Surrogate-model predictions

We ran ML-estimated HSE06 on a single Ga atom replacing Ti adjacent to substitutional Sc on the Ti site in rutile TiO2 (space group P42/mnm) and found that its neutral complex dissociation energy is 0.51 eV.
When interstitial Co next to interstitial H in zinc-blende GaAs is calculated with ML-estimated HSE06, the binding energy of the pair in charge state +2 is -0.16 eV.